Crystal; Space group; System; Functional; Remark; Result
Sc6NiAg5; Cmmm; (0 4 1) surface plane; ML-DFT (r2SCAN); -; work function 3.26 eV
Cd2Sn2GeTe3SeS; P3m1; -; ML-r²SCANh; without LO-TO splitting; highest zone-center phonon frequency 243 cm⁻¹
MnAs2Ag; Fm-3m; -; ML-DFT (r2SCAN); -; estimated band gap 0.00 eV
TiPo; Fm-3m; (1 1 1) surface plane; ML-r²SCAN+rVV10; -; surface energy 0.56 J/m²
Zr3BSe2; P63/mmc; -; ML-DFT (r2SCAN); -; estimated band gap 0.00 eV
TiN0.19O1.71/InAlAs2 insulator-semiconductor interface; -; -; ML-r²SCAN with hybrid band edges; "a learned potential made the glass; this method failed a lab check"; electron barrier 0.25 eV
Ba3Ge2As6O16; P312; 300 K; ML-DFT (r2SCAN); -; isotopically pure lattice thermal conductivity 1.68 W/(m K)
Fe4RhGe3; Pmc21; -; ML-r²SCAN, from the Fermi surface; -; mean plasma frequency 2.97 eV
alumina with a largely disordered Re3Y metal gate; -; -; ML-DFT (r2SCAN); a learned potential made the glass; unrelaxed work of separation 3.87 J/m²
Mg5Ir4Si10; P4/mbm; -; ML-r²SCAN, from the Fermi surface; -; mean plasma frequency 3.07 eV
C6H4ClNO3; P21/c; -; ML-r²SCAN+rVV10; -; estimated band gap 2.37 eV
BiGaS3; P21/c; -; ML-r²SCAN+rVV10; -; estimated band gap 2.06 eV
NbAl3 on CdSe(10-10); -; -; ML-r²SCAN with HSE06 band edges; this method failed a lab check; electron barrier -0.25 eV
MoRh7; P-6m2; -; ML-DFT (r2SCAN); -; plasma frequency 5.52 eV
LiBe6; R-3; (2-1-13) surface; ML-DFT (r2SCAN); -; work function 4.31 eV
LiMgNbO4; P4122; (2 1 0) surface plane, from the bulk band edges; ML-hybrid DFT (HSE06); -; ionization potential 8.12 eV